Estimated by a model fitted to DFT

crystal, theory, remark, work of separation [J/m²]
film of P6/mmm YB2(11-20) on Ibam SiSe2(010), ML-estimated r2SCAN+rVV10, this method failed a lab check: work of separation, 0.95
film of F-43m ScPdSb(100) on Fm-3m BaF2(110), ML-estimated r2SCAN+rVV10, -, 0.79
Tl(0001)/cuprite-type Cu2O(111) interface, ML-estimated r2SCAN+rVV10, this method failed a lab check: a work of adhesion's change between two substrates, 1.22
film of P6_3/mmc NbSe2(0001) on Pm-3m PrB6(111), ML-estimated r2SCAN+rVV10, -, 0.82
P4/nmm TaMoN(001) on Fm-3m LiF(100), ML-estimated r2SCAN+rVV10, this method failed a lab check: work of separation, 0.7
film of Imma Ca3GeO(121) on F-43m GaP(110), ML-estimated r2SCAN+rVV10, -, 1.14
film of Fm-3m PbSe(100) on F-43m SiC(110), ML-estimated r2SCAN+rVV10, -, 1.6
film of P4/mbm Hf3Ge2(110) on Fm-3m PtIn2(110), ML-estimated r2SCAN+rVV10, -, 2.83